Estimates for ideal, clean interfaces

Within ML-estimated r2SCAN+rVV10, NdOCl(001) [P4/nmm] covered by Ca(111) [Fm-3m] (remark: this method failed a lab check: work of separation) is found to have a work of separation of 0.6 J/m².